Neural-network predictions:

| formula | space group | method | remark | result |
|---|---|---|---|---|
| triclinic Th<sub>6</sub>Cu<sub>4</sub>Sn<sub>3</sub>Te<sub>3</sub>Au<sub>6</sub>S<sub>26</sub> | P-1 | ML-G0W0 with spin-orbit coupling | - | predicted band gap 1.44 eV |
| tetragonal FrNa<sub>2</sub>NbS<sub>4</sub> | I-42m | ML-r²SCAN+rVV10 | - | heat of formation -1.34 eV per atom |
| CaSnO<sub>3</sub>/PbSnO<sub>3</sub> heterostructure, pseudomorphic on LaInO<sub>3</sub>(001) | - | an ML model of a dielectric-dependent hybrid + SOC | this method failed a lab check | barrier height for electrons going from the first layer to the second layer -0.15 eV |
| Ga<sub>3</sub>Hf on ZrO<sub>2</sub>, with 2 interfacial O atoms per nm² | - | ML-r2SCAN | a learned potential made the glass | rigid work of separation 2.57 J m⁻² |
| triclinic Y<sub>13</sub>Ca<sub>2</sub> | P-1 | ML-r2SCAN | - | heat of formation 0.06 eV per atom |
| HfTi5Zn6 | Immm | ML-r2SCAN | - | predicted band gap 0.00 eV |
| NaMg4Hg3P9 | Pbam | ML-r²SCAN+rVV10 | - | average electron effective mass 0.36 m_0 |
| tetragonal AuInSe<sub>2</sub> | I-42m | ML-r²SCAN+rVV10 | without LO-TO splitting | maximum zone-center phonon frequency (no LO-TO splitting) 237 cm⁻¹ |